Crystal	Symmetry	Method	Elastic constant (C44) [GPa]
Mg3SbBO3	P63/mmc	ML-r²SCAN	40.3
Zn<sub>3</sub>MgAc<sub>2</sub>Ge<sub>4</sub>	#115	ML-r²SCAN	46.7
PbLa4S5	I4/m	ML-r2SCAN+rVV10	12.8
Bi<sub>3</sub>In<sub>3</sub>Y<sub>10</sub>	#189	ML-r²SCAN	41.9
Fe<sub>5</sub>BiO<sub>8</sub>	#216	ML-PBEsol+U	57.3
Au<sub>2</sub>Y<sub>2</sub>La	#127	ML-r²SCAN	20.4
CaO<sub>2</sub>	#205	ML-r²SCAN	46.9
Ga<sub>2</sub>Au<sub>4</sub>ScLa	#166	ML-r²SCAN	21.6
Zn<sub>3</sub>Fe<sub>3</sub>Ta<sub>2</sub>	#47	ML-r²SCAN	98.7
Ca8PtGe15O40	P2	ML-r²SCAN	69.2
Ni<sub>4</sub>HfAs<sub>4</sub>	#187	ML-r²SCAN	46.0
AlLaSi	#63	ML-r²SCAN	56.0